Task: estimate the ML-DFT (r2SCAN) result for the (111) surface of CaTa4N6 (Cmcm).
Answer: r2SCAN Ead(NH₃) -1.38 eV